Estimates, from a fitted model

For each compound: ML-estimated thermal conductivity [W/(m K)]; ML-estimated formation enthalpy [eV/atom]; ML-estimated bulk modulus [GPa]; ML-estimated melting temperature [K]; ML-estimated θ_D [K]
K2PbBr6 = 0.48 -1.28 14 700 123
R-3 CrGeS3 = 3.6 -0.69 41 1200 297
P63mc Al0.72B0.28N = 20 -1.46 230 2100 1004
Tl7.2Ag1.8BiTe6 = 0.36 -0.26 30 790 121
Im-3 SeZn4Co12 = 14 -0.12 160 1300 355
Eu2C = 3.1 -0.24 34 1300 181
Zr0.6Nb0.4NiSb = 5.6 -0.60 120 1600 305
LiNiW3F21 = 1.4 -2.65 21 570 243
Al0.94Ga0.06As = 28 -0.58 74 1800 385
Ti0.63V0.37S = 5.0 -1.39 120 2000 488
LiY0.98Al0.02F4 = 5.5 -4.06 80 1100 431
Ia-3d Pr3B5O12 = 5.2 -3.26 150 1700 573
NiPdSe2 = 4.0 -0.38 100 1100 240
Co(MoTe2)2 = 2.1 -0.28 48 1200 192
Cd0.95Be0.05S = 6.0 -0.78 63 1600 222
Co0.57CuSn1.43S4 = 1.0 -0.54 67 1100 286
NaEuCu8GeS8 = 1.0 -0.67 66 1200 265
Cs2Li10CeTe8 = 1.1 -1.25 22 1200 194
R3 CaGa2GeSe6 = 0.8 -0.93 39 1100 222
Na2ZnSi = 2.3 -0.12 32 920 314
Rb3GaBr3Cl3 = 0.47 -1.84 14 720 141
Pnma CaTiS3 = 1.0 -1.81 74 1400 379
BaZrScSb3 = 1.4 -1.06 51 1700 222
Fm-3m Cu6O8Pd = 3.3 -0.71 140 1300 355
RbTl3S5 = 0.49 -0.47 22 710 148
ScCoSb = 4.6 -0.75 110 1600 343
P-1 AsSbF10 = 1.4 -2.23 11 300 194
Sr3Sc2Zn33Rh = 25 -0.25 80 1100 341
Y0.55Yb0.45F3 = 2.4 -4.31 80 1500 380
ordered Li0.5Cs0.5Se = 0.72 -1.11 17 860 160
R-3 CeSiTe3 = 1.0 -0.96 32 1300 169
Fm-3m K2NaBiCl6 = 0.59 -1.71 19 810 191